ML-DFT (r2SCAN) gives MoTaSr₂O₆ (I4/m, no. 87) a largest atomic moment of 1.46 μB.

ML-DFT (r2SCAN) gives In₂Sc₃P₃S₃ (Pmm2, no. 25) a largest shear d of 10.9 pC/N.